A fitted model's guesses for known or invented materials (not calculations)

cubic LuNiSb (110)/rhombohedral Ca2AsI (10-14) heterojunction
functional: ML-r2SCAN+rVV10 with HSE06 band edges
valence offset (film less substrate): 1.33 eV

P2/c GdTaO4(001) on P63/mmc Al5C3N(0001)
functional: ML-r2SCAN+rVV10 with HSE06 band edges
remark: 4f levels left out
valence offset (film less substrate): -3.45 eV

P63/mmc AgCoO2(10-10) on I-42d AgAlTe2(101)
functional: ML-r2SCAN+rVV10 with HSE06 band edges
valence offset (film less substrate): -1.28 eV

monoclinic ZrSe3 (001)/cubic HfPdSn (110) heterojunction
functional: ML-r2SCAN+rVV10 with HSE06 band edges
valence offset (film less substrate): -0.42 eV

orthorhombic Sr2PdO3 (001)/tetragonal CuAlS2 (110) heterojunction
functional: ML-r2SCAN+rVV10 with HSE06 band edges
valence offset (film less substrate): 0.09 eV

P-6m2 GaSe(0001) on Pnma SrIn2O4(001), fit 2
functional: ML-r2SCAN+rVV10 with HSE06 band edges
valence offset (film less substrate): 1.30 eV

half-Heusler TmNiSb (100)/cubic Si (100) heterojunction
functional: ML-r2SCAN+rVV10 with HSE06 band edges
remark: 4f levels left out
valence offset (film less substrate): 0.39 eV

hexagonal SrP (10-10)/monoclinic Pb2O3 (10-1) heterojunction
functional: ML-r2SCAN+rVV10 with HSE06 band edges
valence offset (film less substrate): 1.33 eV

olivine-type BeAl2O4 (010)/orthorhombic AlInN2 (010) [wurtzite (10-10)] heterojunction
functional: ML-r2SCAN+rVV10 with HSE06 band edges
valence offset (film less substrate): -2.36 eV

P63/mmc MoS2(0001) on Pa-3 RuSe2(100)
functional: ML-r2SCAN+rVV10 with HSE06 band edges
valence offset (film less substrate): 0.27 eV

cubic BAs (110)/hexagonal WSe2 (0001) heterojunction
functional: ML-r2SCAN+rVV10 with HSE06 band edges
valence offset (film less substrate): -0.23 eV

hexagonal Si3N4 (10-10)/cubic BaSnO3 (100) heterojunction, fit 2
functional: ML-r2SCAN+rVV10 with HSE06 band edges
valence offset (film less substrate): 1.31 eV

Pnma CaZrO3(100) on Fm-3m KCl(100)
functional: ML-r2SCAN+rVV10 with HSE06 band edges
valence offset (film less substrate): 1.04 eV

F-43m GaP(100) on R-3m KErTe2(10-14)
functional: ML-r2SCAN+rVV10 with HSE06 band edges
remark: 4f levels left out
valence offset (film less substrate): -0.03 eV

tetragonal InGaSb2 (001) [zincblende (100)]/tetragonal CaO2 (001) heterojunction
functional: ML-r2SCAN+rVV10 with HSE06 band edges
valence offset (film less substrate): 2.42 eV

tetragonal MgF2 (110)/Bi2MnTe4 (0001) (R-3m) heterojunction
functional: ML-r2SCAN+rVV10 with HSE06 band edges
valence offset (film less substrate): -6.20 eV